{"formula": "MgSe", "sg": "Fm-3m", "xc": "ML-DFT-HSE06", "estimated least direct gap [eV]": 3.65}
{"formula": "orthorhombic BaRu₂Cd₅F₂₂", "sg": "Fmmm", "xc": "ML-DFT-HSE06", "estimated least direct gap [eV]": 3.24}